Output of a DFT surrogate.

Q: What does ML-r²SCAN give for crystalline V3HfN4 on amorphous HfO2 (remark: a learned potential made the glass; this method failed a lab check)?
A: The metal gate effective work function is 3.78 eV.

Task: estimate the ML-r²SCAN result for crystalline HfAlN2 deposited on ZrO2, with 4.5 O/nm² at the interface (remark: a learned potential made the glass; this method failed a lab check).
Answer: metal gate effective work function 3.57 eV

Task: estimate the ML-r²SCAN result for largely disordered CdTi deposited on HfO2, with 7 O/nm² at the interface (remark: a learned potential made the glass; this method failed a lab check).
Answer: metal gate effective work function 3.83 eV

Task: estimate the ML-r²SCAN result for crystalline PtTa on amorphous Al2O3 with 2 O/nm² between them (remark: a learned potential made the glass; this method failed a lab check).
Answer: metal gate effective work function 4.52 eV

Q: What does ML-r²SCAN give for CdW on amorphous Al2O3 (remark: a learned potential made the glass; this method failed a lab check)?
A: The metal gate effective work function is 3.93 eV.

Q: What does ML-r²SCAN give for crystalline TaZrC2 deposited on Al2O3, with 4.5 O/nm² at the interface (remark: a learned potential made the glass; this method failed a lab check)?
A: The metal gate effective work function is 3.79 eV.

Q: What does ML-r²SCAN give for Tl3Pt on amorphous SiO2 (remark: a learned potential made the glass; this method failed a lab check)?
A: The metal gate effective work function is 3.68 eV.

Task: estimate the ML-r²SCAN result for Nb3Ru deposited on ZrO2 (remark: a learned potential made the glass; this method failed a lab check).
Answer: metal gate effective work function 3.94 eV

Q: What does ML-r²SCAN give for CrTi deposited on HfSiO4 (remark: a learned potential made the glass; this method failed a lab check)?
A: The metal gate effective work function is 3.94 eV.

Task: estimate the ML-r²SCAN result for Pt3V deposited on Al2O3 (remark: a learned potential made the glass; this method failed a lab check).
Answer: metal gate effective work function 5.00 eV

Task: estimate the ML-r²SCAN result for crystalline NbYC2 deposited on Al2O3, with 4.5 O/nm² at the interface (remark: a learned potential made the glass; this method failed a lab check).
Answer: metal gate effective work function 3.64 eV

Q: What does ML-r²SCAN give for PtAl on amorphous SiO2 (remark: a learned potential made the glass; this method failed a lab check)?
A: The metal gate effective work function is 4.20 eV.